Properties predicted by machine learning for real and hypothetical materials (not first-principles results)

Task: estimate the ML-r2SCAN+rVV10 result for a neutral Sn vacancy (V_{Sn}) in Ca2CuSn2As in R3m, #160 (μ_Sn at the Sn-rich limit).
Answer: ΔE_f 1.31 eV

Q: What does ML-DFT (r2SCAN) give for a neutral Ni vacancy (V_{Ni}) in Ni3Ir2 in C2/m, #12 (μ_Ni at the Ni-rich limit)?
A: The ΔE_f is 1.50 eV.